Machine-learning estimates, not calculations

crystal & functional & remark & ideal work of separation (W$_{sep}$) [J/m2] \\
\hline
ScAlN$_2$(010) [Pmc2$_1$] [wurtzite (10-10)] with a NbB(010) [Cmcm] overlayer & ML-r²SCAN+rVV10 & this method failed a lab check: work of separation & 2.61 \\
P213 CoSi(100) on P-6m2 ZrTe(10-10) & ML-r²SCAN+rVV10 & - & 1.07 \\
Cu$_2$ZnSnSe$_4$(100) [I-4] with a Sr$_2$Ta$_2$O$_7$(010) [Cmcm] overlayer & ML-r²SCAN+rVV10 & - & 0.32 \\
LaOF(001) [P4/nmm] with a Cu(100) [Fm-3m] overlayer & ML-r²SCAN+rVV10 & this method failed a lab check: work of separation & 0.76 \\
MgSiAs$_2$(110) [I-42d] with a Sr$_2$Sn(001) [Pnma] overlayer & ML-r²SCAN+rVV10 & - & 1.11 \\
HfZrO$_4$(001) [P-1] [baddeleyite (001)] with a Gd$_3$NbO$_7$(010) [Cmcm] overlayer & ML-r²SCAN+rVV10 & - & 1.95 \\
PbSe(100) [Fm-3m] with a TiRu(111) [Pm-3m] overlayer & ML-r²SCAN+rVV10 & this method failed a lab check: work of separation & 2.37 \\
V$_3$Sb(111) [Pm-3n] with a TaNi$_2$(110) [I4/mmm] overlayer & ML-r²SCAN+rVV10 & - & 4.01 \\